ML-r²SCAN+rVV10 with HSE06 band edges predicts that a tetragonal ZrO2 (001)/cubic CeO2 (111) heterostructure has a valence band offset of ZrO2 with respect to CeO2 of -0.44 eV.
ML-r²SCAN+rVV10 with HSE06 band edges predicts that an orthorhombic AlGaN2 (010) [wurtzite (10-10)]/hexagonal WSe2 (0001) heterostructure has a valence band offset of AlGaN2 with respect to WSe2 of -1.57 eV.
ML-r²SCAN+rVV10 with HSE06 band edges predicts that Pnma NdGaO3(001) on I-42d CuInSe2(110) (remark: 4f levels left out) has a valence band offset of NdGaO3 with respect to CuInSe2 of -2.70 eV.
ML-r²SCAN+rVV10 with HSE06 band edges gives a cubic InSb (110)/orthorhombic LaAsTe (001) heterostructure a valence band offset of InSb with respect to LaAsTe of 0.09 eV.
ML-r²SCAN+rVV10 with HSE06 band edges gives a rhombohedral AgScO2 (0001)/orthorhombic Bi2S3 (100) heterostructure a valence band offset of AgScO2 with respect to Bi2S3 of 0.68 eV.
ML-r²SCAN+rVV10 with HSE06 band edges predicts that a cubic Xe (111)/cubic MgSe (100) heterostructure has a valence band offset of Xe with respect to MgSe of -2.87 eV.
ML-r²SCAN+rVV10 with HSE06 band edges gives P-3m1 Mg3Sb2(0001) on P21/m ZrS3(001) a valence band offset of Mg3Sb2 with respect to ZrS3 of 1.81 eV.
ML-r²SCAN+rVV10 with HSE06 band edges predicts that an orthorhombic TlAgTe (100)/orthorhombic Ba2ZnAs2 (010) heterostructure has a valence band offset of TlAgTe with respect to Ba2ZnAs2 of -0.30 eV.
ML-r²SCAN+rVV10 with HSE06 band edges predicts that a rhombohedral GeSb2Te4 (0001)/rock-salt CdO (100) heterostructure has a valence band offset of GeSb2Te4 with respect to CdO of 0.84 eV.
ML-r²SCAN+rVV10 with HSE06 band edges gives a cubic Sc4C3 (110)/hexagonal PbI2 (0001) [4H polytype] heterostructure a valence band offset of Sc4C3 with respect to PbI2 of 2.36 eV.
ML-r²SCAN+rVV10 with HSE06 band edges gives a hexagonal WSe2 (0001)/monoclinic Ta2O5 (100) heterostructure a valence band offset of WSe2 with respect to Ta2O5 of 3.57 eV.
ML-r²SCAN+rVV10 with HSE06 band edges gives Pnma MoO3(100) on F-43m ScAuSn(110) a valence band offset of MoO3 with respect to ScAuSn of -3.01 eV.
ML-r²SCAN+rVV10 with HSE06 band edges gives a SiO2 (100) [P43212]/tetragonal LaOBr (001) heterostructure a valence band offset of SiO2 with respect to LaOBr of -1.18 eV.
ML-r²SCAN+rVV10 with HSE06 band edges predicts that R-3m CdCN2(01-12) on Fm-3m PbSe(110), fit 2 has a valence band offset of CdCN2 with respect to PbSe of -1.00 eV.
ML-r²SCAN+rVV10 with HSE06 band edges predicts that a δ-ZnCl2 (100)/tetragonal InGaSb2 (001) [zincblende (100)] heterostructure has a valence band offset of ZnCl2 with respect to InGaSb2 of -3.48 eV.
ML-r²SCAN+rVV10 with HSE06 band edges gives a skutterudite IrAs3 (100)/cubic CuI (100) heterostructure a valence band offset of IrAs3 with respect to CuI of 1.00 eV.